Estimates, from a fitted model

# ML-estimated volume per atom [Å³]; ML-estimated Vickers hardness H_V [gigapascals]
Ag6PbS2O8F5 = 14.47, 1.3
Ta$_2$Mn$_2$GeP$_4$O$_{19}$ = 12.90, 6.8
C$_7$H$_5$FO$_5$Sr = 10.44, 2.4
Ba$_2$MgGe$_4$B$_2$O$_{14}$ = 13.14, 7.1
Dy$_{11}$Rh$_{12}$O$_{18}$ = 13.93, 6.7
NaMn$_4$Si$_8$H$_{16}$O$_{28}$F = 10.36, 3.6
Na3SnO4 = 12.44, 2.9
YbIn2IO4 = 16.56, 6.3
PdCu$_2$O$_4$ = 10.91, 6.2
BaAg(PO$_4$)F$_2$ = 14.23, 3.7
ZrGe$_2$Ir = 16.73, 5.6
ErGa$_{11}$ = 18.36, 3.3
hexagonal KSe$_{18}$N$_{14}$O$_{40}$ (space group P-6m2) = 14.93, 1.9
HfMoSn$_4$ = 21.3, 3.5
FeP$_2$H$_5$C$_2$NO$_6$ = 10.21, 3.4
orthorhombic K$_2$NaCoAs$_2$ (space group Ibam) = 26.6, 2.2
HoSc3Pb2O8 = 13.55, 6.7
Dy4AlSbSe9 = 24.5, 3.3
Ba$_2$GdInS$_5$ = 26.5, 2.6
Rb2HgZnCl6 = 28.3, 0.9
Ba$_4$NaAgO$_8$ = 17.01, 5.0
O$_4$P$_2$BrN$_2$Cl = 18.37, 1.4
CsLuCu2SO7 = 14.61, 5.0
orthorhombic PBi$_4$ClO$_8$ (space group Pna2$_1$) = 15.73, 3.0